Surrogate-model predictions

Task: estimate the ML-predicted r2SCAN+rVV10 result for the Ta2C(10-10)/hexagonal CdS(10-10) interface (remark: this method failed a lab check: work of separation).
Answer: work of separation 2.6 J/m^2